Output of a DFT surrogate for known or invented materials (not first-principles results)

ML-r²SCAN run on LuCl2 (space group #225) finished: bulk resistivity at room temperature = 78 micro-ohm cm
ML-r²SCAN run on Ni3Ti (space group #194) finished: bulk resistivity at room temperature = 21.1 micro-ohm cm
ML-r²SCAN run on ThCaSi2 (space group #15) finished: bulk resistivity at room temperature = 77 micro-ohm cm
ML-r²SCAN run on Mn2Co3Mo10P3Pd3 (space group #12) finished: bulk resistivity at room temperature = 114 micro-ohm cm
ML-r²SCAN run on Al2ZnRh (space group #194) finished: bulk resistivity at room temperature = 12.0 micro-ohm cm
ML-GGA-PBEsol run on Co2NbPr2Si (space group #156) finished: bulk resistivity at room temperature = 107 micro-ohm cm
ML-r²SCAN run on WNaBa2N2 (space group #62) finished: bulk resistivity at room temperature = 52 micro-ohm cm
ML-r²SCAN run on Zn2AlTb3 (space group #65) finished: bulk resistivity at room temperature = 67 micro-ohm cm
ML-r²SCAN run on ScCu3Ge8Ir (space group #25) finished: bulk resistivity at room temperature = 44.0 micro-ohm cm
ML-r²SCAN run on Ni6YSi4 (space group #187) finished: bulk resistivity at room temperature = 27.6 micro-ohm cm
ML-r²SCAN run on Ta3LaO (space group #221) finished: bulk resistivity at room temperature = 37.6 micro-ohm cm
ML-r²SCAN run on Pd6Zn3Mg2Sr (space group #136) finished: bulk resistivity at room temperature = 8.7 micro-ohm cm